Predictions of a model fitted to DFT (not first-principles results).

Q: What does ML-r2SCAN+rVV10 with HSE06 band edges give for an Im-3m Mo (110)/Fm-3m SrSe (100) Schottky contact (remark: this method failed a lab check)?
A: The Schottky barrier Φn is 0.35 eV.

Task: estimate the ML-r2SCAN result for monoclinic LaP5O14 (P2_1/c).
Answer: valence-band hole effective mass 21.1 m₀

Task: estimate the ML-HSE06 result for a B antisite on the C site in tetragonal CaB2C2 (I4/mcm) (remark: further charges may be stable).
Answer: E(+/0) - E_VBM 0.19 eV

Task: estimate the ML-r2SCAN result for orthorhombic Ca-Y-Ag compound Ca5YAg6 (Cmmm).
Answer: predicted band gap 0.00 eV

Task: estimate the ML-r2SCAN+rVV10 result for amorphous 36WO3·35ZnO·24SiO2·5GeO2 (remark: a learned potential made the glass).
Answer: gravimetric density 4.92 g/cm^3

Q: What does an ML model of a learned potential give for amorphous Ge19As19Se62?
A: The specific mass is 4.04 g/cm^3.

Task: estimate the ML model of a dielectric-dependent hybrid + SOC result for BiLuO3/Sr0.5Pb0.5Sn0.75Ge0.25O3 on NdScO3(001) (remark: this method failed a lab check).
Answer: conduction-band edge of the second layer above that of the first layer -1.37 eV

Q: What does ML-HSE06 + SOC give for the Al0.75Ga0.25P/Hg0.1875Mg0.8125S heterojunction on a (001) GaAs substrate (remark: this method failed a lab check)?
A: The conduction-band edge of the second layer above that of the first layer is -0.06 eV.

Task: estimate the ML model of a learned potential result for amorphous Ge9As12Te79.
Answer: specific mass 5.52 g/cm^3

Task: estimate the ML-r2SCAN result for rhombohedral Ti-Mn-Al-Ga compound Ti3Mn2Al12Ga6 (R-3m).
Answer: predicted band gap 0.00 eV

Task: estimate the ML-r2SCAN+rVV10 result for an Al3Sc (111) coating on scheelite-type CaMoO4 (001) (remark: this method failed a lab check).
Answer: work of interfacial separation per unit area 1.03 J m-2

Task: estimate the ML-r2SCAN result for a (20-21)-oriented surface of hexagonal Mn-Fe-Al compound Mn2Fe3Al (P6_3/mmc).
Answer: surface formation energy 2.11 J m-2

Task: estimate the ML-r2SCAN with HSE06 band edges result for P on Si's site in SiS2 (P21/c) (remark: further charges may be stable).
Answer: E(0/−) - E_VBM 2.58 eV

Q: What does ML-r2SCAN+rVV10 give for the (011) surface of Ge(TeS3)2 (P21/c)?
A: The surface formation energy is 0.26 J m-2.

Task: estimate the ML-r2SCAN+rVV10 with HSE06 band edges result for Sr vacancy in Sr5Se4S (Immm) (in the growth that favours it most) (remark: further charges may be stable).
Answer: defect formation energy E^f for a mid-gap Fermi level 1.16 eV

Q: What does ML-HSE06 + SOC give for the Ge0.875Sn0.125/Si0.40625Ge0.59375 heterojunction on a (110) Si0.875Sn0.125 substrate (remark: this method failed a lab check)?
A: The conduction-band edge of the second layer above that of the first layer is 0.14 eV.